Cs3HfF7 (Cm) by ML-hybrid DFT (HSE06) -> predicted electronic band gap 7.8 eV
Sr3Sc4O9 (P-1) by ML-G0W0 with spin-orbit coupling -> predicted electronic band gap 5.9 eV
NaTiF5 (C2/c) by ML-hybrid DFT (HSE06) -> predicted electronic band gap 6.3 eV
Ba7Ca5Mo4N16 (P21) by ML-hybrid DFT (HSE06) -> predicted electronic band gap 3.1 eV
C10H14N8O5 (Pmmn) by ML-hybrid DFT (HSE06) -> predicted electronic band gap 4.3 eV
Sr2HgSnS4 (P2/m) by ML-hybrid DFT (HSE06) -> predicted electronic band gap 0.9 eV
Sn2Te4Pb3S6 (I-4) by ML-hybrid DFT (HSE06) -> predicted electronic band gap 1.5 eV
Zn4Sb2S3 (I41/amd) by ML-hybrid DFT (HSE06) -> predicted electronic band gap 0.6 eV
Cs4CuGaTe4 (I222) by ML-hybrid DFT (HSE06) -> predicted electronic band gap 2.3 eV
Ba3F8·12H2O (P-1) by ML-hybrid DFT (HSE06) -> predicted electronic band gap 7.6 eV
RaFeSn2F8 (P-1) by ML-hybrid DFT (HSE06) -> predicted electronic band gap 3.3 eV
Ge4Sb4Se7S3 (P-3m1) by ML-hybrid DFT (HSE06) -> predicted electronic band gap 0.4 eV